Surrogate-model predictions

ML-r2SCAN+rVV10 gives a film of cubic Ti2C(100) on tetragonal Ba3In2O6(001) (remark: this method failed a lab check: work of separation) an ideal work of separation of 2.8 J/m².
ML-r2SCAN+rVV10 predicts that Fm-3m Co(100) on Pmmn Ag3Sn(001) has an ideal work of separation of 2.6 J/m².